formula & space group & case & method & remark & result \\
\hline
Pt$_{8}$Nb$_{2}$Sb & C2/m & - & ML-DFT (r2SCAN) & - & plasma frequency 2.70 eV \\
C$_{5}$H$_{7}$CdCl$_{2}$NO$_{2}$ & P2$_{1}$2$_{1}$2$_{1}$ & O/Cl site exchange, charge: 0 & ML-DFT (r2SCAN) & - & energy required to interchange two atoms on nearby lattice sites 1.36 eV \\
V(110) coating on MoN(0001) (δ-MoN type) & - & - & ML-r2SCAN+rVV10 & this method failed a lab check & work of separation 5.82 J/m² \\
ZnSb$_{2}$O$_{6}$(100)/Mg$_{3}$NF$_{3}$(100) heterostructure & - & - & ML-r2SCAN+rVV10 with HSE06 band edges & - & hole barrier from the film into the substrate -1.04 eV \\
YHg$_{8}$Mn$_{7}$O$_{16}$ & C2/m & (20$\bar{1}$) surface plane & ML-DFT (r2SCAN) & - & E$_{surf}$ 0.45 J/m² \\
Ga$_{7}$B$_{3}$ & P$\bar{3}$ & - & ML-DFT (r2SCAN) & - & estimated band gap 0.00 eV \\
amorphous Sb90Ti10 oxide & - & - & an ML model of a learned potential & - & volumetric mass density 4.37 g/cm3 \\
YSeBr & P63/mmc & - & ML-DFT (r2SCAN) & - & formation energy -2.16 eV/atom \\
Na$_{2}$Sb$_{2}$Te$_{2}$SO$_{13}$ & P2$_{1}$/m & (010) surface plane & ML-DFT (r2SCAN) & - & ionization potential 6.91 eV \\
a-Ag$_{0.61}$Te$_{0.33}$Ge$_{0.06}$ & - & - & ML-DFT (r2SCAN) & a learned potential made the glass & zero-frequency dielectric constant 24.1 \\
Li$_{4}$YNi$_{6}$Au$_{2}$C$_{2}$ & Pmm2 & - & ML-r2SCAN+rVV10 & - & estimated band gap 0.00 eV \\
LaSi on AlSb(001) & - & - & ML-DFT (r2SCAN) & - & specific interface energy γ$_{i}$ -0.24 J/m² \\
K9Pa3Te2S28 & P21 & - & ML-r2SCAN+rVV10 & - & electron band mass 17.2 mₑ \\
zinc diphosphide (ZnP$_{2}$) & P2$_{1}$/c & Ge at the P position (GeP) & ML-DD-RSH-CAM & further charges may be stable & (0/-1) acceptor level above the valence band 0.96 eV \\
AlAs$_{1-x}$Sb$_{x}$ (x = 0.4375)/Al$_{0.375}$Ga$_{0.625}$As$_{0.875}$P$_{0.125}$ heterojunction grown on GaAs(001) & - & - & ML-HSE06 + SOC & this method failed a lab check & electron barrier from the first layer into the second layer 0.30 eV \\
a-Fe$_{0.48}$P$_{0.26}$N$_{0.26}$ (3.075 g/cc) & - & - & ML-r2SCAN+rVV10 & a learned potential made the glass & ΔE$_{f}$ -0.01 eV/atom \\
YIrAl$_{2}$ & Cmcm & (010) surface plane & ML-DFT (r2SCAN) & - & E$_{surf}$ 1.33 J/m² \\
Th3ZrNi4 & P3m1 & (10-10) surface & ML-DFT (r2SCAN) & - & electron work function 3.05 eV \\
HgGa4As4Te & R3m & As vacancy & ML-r2SCAN+rVV10 with HSE06 band edges & further charges may be stable & (0/-1) acceptor level above the valence band 0.37 eV \\
GaCuSi$_{2}$ & Fm$\bar{3}$m & (331) surface plane & an ML model of the study of adsorption in HSE06+D4 (starting from r2SCAN+rVV10's structures) & - & O adsorption energy (HSE06+D4) -0.71 eV \\
amorphous Sb17Ga8Ge11Te57Se7 & - & - & ML-hybrid DFT (HSE06) & a learned potential made the glass & estimated electronic band gap ignoring tail states 1.34 eV \\
Sr$_{3}$ThSe$_{7}$ & Imm2 & - & ML-hybrid DFT (HSE06) & - & high-frequency dielectric constant 6.06 \\
HgCd$_{2}$S$_{3}$ & Cc & As at the S position (AsS) & an ML model of the study of a defect (r2SCAN+rVV10, against HSE06's band edges) & further charges may be stable & formation energy of the defect with the Fermi level at mid-gap, under growth conditions that favour it 1.54 eV \\
KTa$_{x}$Nb$_{1-x}$O$_{3}$ (x = 0.75)/YInO$_{3}$ heterojunction grown on CaZrO$_{3}$(001) & - & - & an ML model of a dielectric-dependent hybrid + SOC & this method failed a lab check & electron barrier from the first layer into the second layer 1.49 eV \\